According to ML-r²SCAN+U, Na6SnO5 (space group I4mm) has an effective mass of electrons of 0.4 m0.
At the ML-DFT-r2SCAN level, Ba2HgC3O9 (space group R-3c) shows an effective mass of electrons of 1.0 m0.
According to ML-DFT-r2SCAN, AcMoSe4Cl (space group C2/m) has an effective mass of electrons of 1.1 m0.
At the ML-r²SCAN+rVV10 level, MFM-300(Sc) (C16H8O10Sc2) shows an effective mass of electrons of 5 m0.
At the ML-r²SCAN+rVV10 level, Rb2Sc2TiTe6 (space group C2/m) shows an effective mass of electrons of 1.4 m0.
At the ML-r²SCAN+rVV10 level, LiIn3Sn2Se5S4 (space group P-3) shows an effective mass of electrons of 0.25 m0.
At the ML-r²SCAN+U level, Cs2Np(VO4)2 (space group P-3m1) shows an effective mass of electrons of 4 m0.
At the ML-r²SCAN+rVV10 level, Ca12Tl3CdSb3I16Cl4 (space group C2/m) shows an effective mass of electrons of 0.5 m0.
At the ML-r²SCAN+rVV10 level, ZrBr2Cl2 (space group P2/c) shows an effective mass of electrons of 4 m0.
According to ML-r²SCAN+U, Ce2MnCrO6 (space group P-1) has an effective mass of electrons of 5 m0.
At the ML-DFT-r2SCAN level, FrCaAlF6 (space group Imma) shows an effective mass of electrons of 0.5 m0.
According to ML-DFT-r2SCAN, Y12Ge3Te9N10 (space group P2/m) has an effective mass of electrons of 0.5 m0.
According to ML-DFT-r2SCAN, AlF3 (space group Pnma) has an effective mass of electrons of 0.6 m0.
According to ML-DFT-r2SCAN, NaScZrO4 (space group Pmc2_1) has an effective mass of electrons of 1.4 m0.
At the ML-r²SCAN+U level, pyrochlore Tm2Ti2O7 shows an effective mass of electrons of 1.2 m0.
At the ML-DFT-r2SCAN level, MgNiSc6O12 (space group C2/c) shows an effective mass of electrons of 5 m0.
At the ML-r²SCAN+rVV10 level, Sr17Ta10Te42 (space group Cmm2) shows an effective mass of electrons of 1.5 m0.
According to ML-r²SCAN+rVV10, H6Se6BrF (space group C2) has an effective mass of electrons of 0.7 m0.
According to ML-r²SCAN+rVV10, without spin-orbit coupling, over all directions, Li2Ca2US6 (space group C2/m) has an effective mass of electrons of 19 m0.
At the ML-r²SCAN+rVV10 level, B46H26I6 (space group P-1) shows an effective mass of electrons of 3 m0.
At the ML-r²SCAN+rVV10 level, V2PdS2Cl2O11 (space group Cmcm) shows an effective mass of electrons of 6 m0.
According to ML-r²SCAN+rVV10, Rb3Tl2I5 (space group C2/m) has an effective mass of electrons of 0.6 m0.
At the ML-r²SCAN+rVV10 level, Mg2Al2S2Se3 (space group P-3m1) shows an effective mass of electrons of 0.4 m0.
According to ML-r²SCAN+rVV10, C10H12Cl2O5 (space group P2_1) has an effective mass of electrons of 8 m0.